Output of a DFT surrogate for known or invented materials (not simulated directly):

compound & space group & theory & remark & result \\
\hline
amorphous Ga–Sb–Te–Se (21 at.% Ga, 8 at.% Sb, 68 at.% Te and 3 at.% Se) & - & ML-r2SCAN with HSE06's shift & a learned potential made the glass; this method failed a lab check & estimated Tauc-plot optical bandgap 0.69 eV \\
B$_{2}$Ru$_{3}$Sc & P6/mmm, hexagonal & ML-DFT-r2SCAN & - & mean linear CTE at room temperature 8.0 ×10⁻⁶ K⁻¹ \\